Neural-network predictions for known or invented materials (not calculations).

formula  space group  functional  predicted bandgap energy [eV]
Li₃Mg₂NiF₉  P-3m1  ML-HSE06  6.91
Mn(IO3)2  P21/c  ML-HSE06  3.22
YGa7N8  P3m1  ML-DD-RSH-CAM with spin-orbit coupling  3.24
Bi₂CrTeO₈  Cmmm  ML-HSE06  0.96
GeS  Pnma  ML-G0W0 with spin-orbit coupling  1.76
GeTe2  I41/a  ML-HSE06  0.95
LiZr₉Zn₇Ga₁₄N₃₁  Imm2  ML-DD-r²SCANH with spin-orbit coupling  2.85
Mg₂Sn₃O₈  C2/m  ML-DD-RSH-CAM with spin-orbit coupling  5.93
ordered Sn₀.₅Ge₀.₅Te₁.₅Se₁.₅  Cmcm  ML-HSE06  0.00
Ca₆CBi₂  P-3m1  ML-HSE06  0.00
CaAl2Se2S2  Ama2  ML-HSE06  4.12
Ga₂Al₂Sb₂Te₉  Pbam  ML-HSE06  1.20
Rb₂Ba₄P₂Se₁₁  P1  ML-HSE06  1.98
Ac2ZnSiN4  P3121  ML-HSE06  2.93
AgHg₂BSe₄  I-42m  ML-HSE06  0.72
Al₂In₂Pt₃W₃Se₁₆  P3m1  ML-HSE06  0.94
SrMgTaN₃  Cmcm  ML-HSE06  2.18
AlAsO₃  Cm  ML-HSE06  4.96
Ag₂P₆H₅N₆F₅  P-1  ML-HSE06  4.42
wurtzite-derived Zn₃MoN₄  -  an ML model of an optimally tuned hybrid with spin-orbit coupling  3.34
Sc₁₀Ge₂Se₂₁S₂  Fmm2  ML-evGW0  1.61
AcMg4Be2Se7S  P1  ML-DD-RSH-CAM with spin-orbit coupling  2.81
NaLi₅MgS₄  R3m  ML-HSE06  4.20
Sr₉Cu₂Zn₄O₁₄  C2/m  ML-HSE06  3.51